Properties predicted by machine learning for known or invented materials

formula  space group  functional  remark  result
In8Cu7AgS16  I-4  ML-r2SCAN and HSE06  -  εs 10.2
amorphous SiO2/HfO2 with a mixed-oxide dipole layer (75% W, 25% Y)  -  ML-DFT (r2SCAN)  a learned potential made the glass; this method failed a lab check; the HfO2 is largely crystalline  ΔVth -0.220 V
amorphous CoZrB (atomic ratio Co:Zr:B = 76:17:7)  -  ML-DFT (r2SCAN)  a learned potential made the glass; the modulus is about 15% above a fully relaxed glass's  elastic modulus 138 GPa
AlPO3  R-3  ML-r2SCAN+D4  -  shear modulus G 54 GPa